Approximate values: calculated results with some random noise added.

Within the approximate r2SCAN approximation, the band offset shift (Al<sub>0.25</sub>Ga<sub>0.75</sub>N − GaN) for Cl as an interstitial at the interface of Al0.25Ga0.75N on GaN(0001) (2.85×10¹⁴ per cm²) (remark: a nearly equal site gives another shift) takes the value about 1.1 eV.
Next is interstitial sulfur (S<sub>i</sub>) diffusion in β-N<sub>4</sub>Si<sub>3</sub> (P6<sub>3</sub>/m, 2- charge state), where approximate r2SCAN puts the migration barrier along [0 0 1] at about 0.18 eV.
For a system consisting of a defect pair of interstitial nitrogen and sulfur replacing oxygen in baddeleyite-type HfO<sub>2</sub> (remark: S_O–N_i(0) can rearrange into a lower defect; S_O–N_i(-1) can rearrange into a lower defect; S_O–N_i can rearrange into a lower defect; a level of S_O–N_i may be missing), the approximate HSE06 metastable (0/-) CTL below the CBM is 2.98 eV.
Going by approximate HSE06, the energy to move the dopant from the silicon interior to the Si<sub>0.5</sub>Ge<sub>0.5</sub> interior for B in place of Ge or Si at the interface of Si0.5Ge0.5 on Si(110) (1.19×10¹⁴ per cm²) (remark: the alloy is an ordered stand-in) should be about -0.3 eV.
Estimated valence band offset ΔE<sub>v</sub> (positive if lower in In<sub>0.5625</sub>Ga<sub>0.4375</sub>As<sub>0.625</sub>Sb<sub>0.375</sub>) for In<sub>0.375</sub>Al<sub>0.4375</sub>Ga<sub>0.1875</sub>As<sub>0.4375</sub>Sb<sub>0.5625</sub>/In<sub>0.5625</sub>Ga<sub>0.4375</sub>As<sub>0.625</sub>Sb<sub>0.375</sub>, strained to GaSb (001) (approximate HSE06 with spin–orbit coupling): -0.04 eV.
The approximate r2SCAN (Ansatz, on VASP's structure, force limit: 0.01) result for the shift in the Schottky barrier for electrons of Se for Ge in the film (site 12, with 4 Ti and 2 Ge as neighbours) at a contact of amorphous Ti0.50(Si,Ge)0.50 on Si0.5Ge0.5, wide sample 7 is about -0.29 eV.
According to approximate r2SCAN, the migration barrier within the (0 0 1) plane for yttrium-vacancy-assisted migration of yttrium-site tin in rhombohedral FOY (R-3m, 2- charge state) equals 3.10 eV.
Note on a defect pair of the oxygen vacancy and sodium replacing zinc in zincite (OZn): metastable (+/0) CTL above the VBM with approximate r2SCAN is about 1.32 eV.
Our approximate r2SCAN estimate of the migration barrier in all three dimensions for interstitial germanium (Ge<sub>i</sub>) diffusion in zinc blende GaP (F-43m, neutral charge state) is about 1.64 eV.
Applied to the AlGaAs<sub>2</sub>(100) [zincblende (110)]/Sr<sub>2</sub>SnS<sub>4</sub>(010) heterojunction, approximate r2SCAN+rVV10 with HSE06 band edges gives the conduction band offset ΔE<sub>c</sub> (positive if lower in Sr<sub>2</sub>SnS<sub>4</sub>) as 0.00 eV.
If you need the conduction band offset ΔE<sub>c</sub> (positive if lower in WS<sub>2</sub>) for MoSe2 on WS2, approximate r2SCAN+rVV10 with HSE06 band edges gives about -0.16 eV.
Entry for interstitial antimony (Sb<sub>i</sub>) diffusion in diamond-cubic Ge (Fd-3m, 1+ charge state): approximate r2SCAN migration barrier in all three dimensions = 0.94 eV.
At the approximate HSE06 level, the (-/2-) CTL above the VBM for a defect pair of zirconium replacing aluminum and nitrogen replacing oxygen in alpha-Al<sub>2</sub>O<sub>3</sub> is about 8.13 eV.
In the case of N substituting for As or P at the In<sub>0.5</sub>Al<sub>0.5</sub>As/InP(001) interface (1.43 x 10^14 cm^-2), the interface segregation energy with respect to a bulk-like site in InP from approximate HSE06 is about -0.31 eV.
The short answer is that the approximate HSE06 (VASP, on a learned potential's structure, coarse mesh) per-defect segregation energy for the C-doped Cu Σ11(113) grain boundary (interstitial site 1, 3-fold cell) is -0.5 eV.
